ML-r2SCAN predicts that Tc in Cu at 550 K has a free energy of solute segregation to grain boundaries of -0.30 eV.

ML-r2SCAN gives Mo-doped Co at 600 K a free energy of solute segregation to grain boundaries of -0.28 eV.

ML-r2SCAN predicts that Re-doped Ti at 450 K has a free energy of solute segregation to grain boundaries of -0.43 eV.

ML-r2SCAN gives Se in Co at 500 K a free energy of solute segregation to grain boundaries of -0.80 eV.

ML-r2SCAN predicts that Ca-doped Cu at 750 K has a free energy of solute segregation to grain boundaries of -1.34 eV.

ML-r2SCAN gives Hg-doped hcp-Co at 650 K a free energy of solute segregation to grain boundaries of -0.63 eV.

ML-r2SCAN gives Tc-doped Pt at 900 K a free energy of solute segregation to grain boundaries of 0.02 eV.

ML-r2SCAN predicts that N-doped Cu at 700 K has a free energy of solute segregation to grain boundaries of -0.59 eV.

ML-r2SCAN gives As-doped Mo at 600 K a free energy of solute segregation to grain boundaries of -1.23 eV.

ML-r2SCAN gives Ge-doped Cu at 550 K a free energy of solute segregation to grain boundaries of -0.39 eV.

ML-r2SCAN predicts that La-doped Al at 800 K has a free energy of solute segregation to grain boundaries of -1.79 eV.

ML-r2SCAN gives Pd in Al at 550 K a free energy of solute segregation to grain boundaries of -0.38 eV.

ML-r2SCAN predicts that N-doped hcp-Co at 400 K has a free energy of solute segregation to grain boundaries of -0.58 eV.

ML-r2SCAN gives Ti-doped Ir at 600 K a free energy of solute segregation to grain boundaries of -0.21 eV.

ML-r2SCAN predicts that In-doped Ni at 800 K has a free energy of solute segregation to grain boundaries of -0.73 eV.

ML-r2SCAN predicts that Re-doped Pt at 600 K has a free energy of solute segregation to grain boundaries of -0.01 eV.

ML-r2SCAN gives O-doped Pd at 500 K a free energy of solute segregation to grain boundaries of -0.58 eV.

ML-r2SCAN predicts that Hf-doped Ag at 700 K has a free energy of solute segregation to grain boundaries of -0.08 eV.

ML-r2SCAN predicts that Pb-doped Ir at 800 K has a free energy of solute segregation to grain boundaries of -1.28 eV.

ML-r2SCAN gives Mg-doped Al at 750 K a free energy of solute segregation to grain boundaries of -0.31 eV.

ML-r2SCAN predicts that V in Pd at 750 K has a free energy of solute segregation to grain boundaries of -0.08 eV.

ML-r2SCAN predicts that V in Pt at 500 K has a free energy of solute segregation to grain boundaries of -0.01 eV.

ML-r2SCAN gives Cd-doped Al at 550 K a free energy of solute segregation to grain boundaries of -0.38 eV.

ML-r2SCAN gives P-doped Al at 550 K a free energy of solute segregation to grain boundaries of -0.59 eV.